Approximate values from a learned model for possibly hypothetical materials (not simulated directly):

When Ge2SiS6 (P42/m) is calculated with ML-r2SCAN+rVV10 and r2SCAN, the maximum polar LO phonon wavenumber is 562 cm-1.
When Na<sub>4</sub>CeNp<sub>3</sub>S<sub>8</sub> (R-3m, no. 166) is calculated with ML-r2SCAN+rVV10 and r2SCAN, the maximum polar LO phonon wavenumber is 304 cm-1.
When Sr<sub>4</sub>Zr<sub>5</sub>Si<sub>4</sub>O<sub>22</sub> (C2/m, no. 12) is calculated with ML-r²SCAN, the maximum polar LO phonon wavenumber is 1085 cm-1.
We ran ML-r2SCAN and HSE06 on CsKCu<sub>2</sub>Pd<sub>2</sub>F<sub>10</sub> (P2<sub>1</sub>/c, no. 14) and found that its maximum polar LO phonon wavenumber is 595 cm-1.
We ran ML-r2SCAN and r2SCAN+rVV10 on KNaMg<sub>2</sub>Br<sub>3</sub>F<sub>3</sub> (P2<sub>1</sub>, no. 4) and found that its maximum polar LO phonon wavenumber is 514 cm-1.
When CsSiAsTe (C2/c, no. 15) is calculated with ML-r2SCAN and r2SCAN+rVV10, the maximum polar LO phonon wavenumber is 429 cm-1.
When K<sub>2</sub>SnCdSb<sub>2</sub> (Pmc2<sub>1</sub>, no. 26) is calculated with ML-r2SCAN and r2SCAN+rVV10, the maximum polar LO phonon wavenumber is 172 cm-1.
When Zn(H3)2 (P21/c) is calculated with ML-r2SCAN and r2SCAN+rVV10, the maximum polar LO phonon wavenumber is 2738 cm-1.
We ran ML-r2SCAN+rVV10 and r2SCAN on BaCa4Se5 (C2/m) and found that its maximum polar LO phonon wavenumber is 256 cm-1.
We ran ML-r²SCAN on CaB<sub>2</sub>C<sub>6</sub> (Fmm2, no. 42) and found that its maximum polar LO phonon wavenumber is 1454 cm-1.
We ran ML-r2SCAN+rVV10 and r2SCAN on Tl<sub>6</sub>Te<sub>2</sub>SBr<sub>18</sub> (R3m, no. 160) and found that its maximum polar LO phonon wavenumber is 305 cm-1.
We ran ML-r²SCAN on Ho<sub>3</sub>W<sub>2</sub>SCl<sub>3</sub>O<sub>9</sub> (P-1, no. 2) and found that its maximum polar LO phonon wavenumber is 1035 cm-1.
When Rb<sub>2</sub>Na<sub>3</sub>Li<sub>5</sub>Th<sub>5</sub>Br<sub>30</sub> (P-31c, no. 163) is calculated with ML-r2SCAN+rVV10 and r2SCAN, the maximum polar LO phonon wavenumber is 295 cm-1.
When CuLaF<sub>2</sub> (Pna2<sub>1</sub>, no. 33) is calculated with ML-r²SCAN, the maximum polar LO phonon wavenumber is 402 cm-1.
When BaCaZnSbAs (Cmc2<sub>1</sub>, no. 36) is calculated with ML-r2SCAN+rVV10 and r2SCAN, the maximum polar LO phonon wavenumber is 241 cm-1.
When CdGaB<sub>3</sub>O<sub>7</sub> (Cmme, no. 67) is calculated with ML-r²SCAN, the maximum polar LO phonon wavenumber is 1269 cm-1.
When CsCaBr<sub>3</sub> (cesium calcium bromide) (Pnma, no. 62) is calculated with ML-r2SCAN and r2SCAN+rVV10, the maximum polar LO phonon wavenumber is 247 cm-1.
When CeGe3O8 (P-1) is calculated with ML-r²SCAN, the maximum polar LO phonon wavenumber is 870 cm-1.
We ran ML-r²SCAN on CsC<sub>2</sub>AsH<sub>6</sub>Se<sub>2</sub> (C2/c, no. 15) and found that its maximum polar LO phonon wavenumber is 3044 cm-1.
When Mg3WO6 (R-3) is calculated with ML-r²SCAN, the maximum polar LO phonon wavenumber is 814 cm-1.
We ran ML-r2SCAN and HSE06 on KPd<sub>2</sub>F<sub>5</sub> (Imma, no. 74) and found that its maximum polar LO phonon wavenumber is 575 cm-1.
We ran ML-r²SCAN on CaZnB<sub>2</sub>O<sub>5</sub> (C2, no. 5) and found that its maximum polar LO phonon wavenumber is 1485 cm-1.
We ran ML-r²SCAN on PbCaAs<sub>2</sub>O<sub>7</sub> (P-1, no. 2) and found that its maximum polar LO phonon wavenumber is 931 cm-1.
We ran ML-r2SCAN and r2SCAN+rVV10 on Ca<sub>3</sub>ScP<sub>3</sub>O<sub>9</sub> (P2/m, no. 10) and found that its maximum polar LO phonon wavenumber is 1039 cm-1.